Q: What does ML-r2SCAN give for GaMg₃Sr₂ (R3̄m, #166)?
A: The theoretical density is 3.1 g/cc.

Q: What does ML-r2SCAN give for CrO₇ReZnZr (C2/m, #12)?
A: The Young's modulus is 212 GPa.

Task: estimate the ML-r2SCAN result for amorphous Co74P26 (remark: a learned potential made the glass).
Answer: mean coordination number 12

Q: What does ML-r2SCAN give for Ag₁₁Al₃Ba₁₁Ir (I4̄2m, #121)?
A: The absorption cross section per particle volume (C_abs/V) for a small sphere immersed in water, 700 to 1350 nm is 7.1 μm²/μm³.

Task: estimate the ML-r²SCAN+U result for ZnNiMnF6 (P-31c).
Answer: in-plane (ab) hole effective mass 7 m0

Q: What does ML-r2SCAN give for Li₃N₆NpPa₂ (C2/m, #12)?
A: The cohesive energy (E_coh) is 5.7 eV per atom.

Task: estimate the ML-r2SCAN result for As₂CaCo₆Fe₁₀P₁₂ (C222, #21).
Answer: log-log slope of magnetic moment versus volume 3.2

Q: What does ML-HSE06 give for Sr2LiSi5C (C2/c)?
A: The predicted energy gap including spin-orbit interaction is 0.1 eV.